Surrogate-model predictions

When one Se atom in place of a host F atom paired with Y substituting for Ca at nearest-neighbour distance in fluorite CaF2 is calculated with surrogate HSE06, the binding energy (positive if they attract) (Se_F(-1) + Y_Ca(+1) → Se_F–Y_Ca(0)) is 1.06 eV.

We ran surrogate HSE06 on boron at a gallium site paired with niobium at a gallium site in zinc-blende GaAs (space group F-43m) and found that its energy released by the reaction B_Ga(0) + Nb_Ga(+1) → B_Ga–Nb_Ga(+1) is 0.03 eV.

We ran ML-HSE06 on the C_i-Mn_i pair in diamond cubic Si (space group Fd-3m) and found that its defect-pair binding energy for C_i(0) + Mn_i(0) → C_i–Mn_i(0) is 2.25 eV.

We ran ML-predicted HSE06 on the first-neighbour pair formed by a single B atom replacing Al and the Cl-on-O substitution in sapphire (Al2O3) and found that its defect-pair binding energy for B_Al(+1) + Cl_O(+1) → B_Al–Cl_O(+2) is 0.79 eV.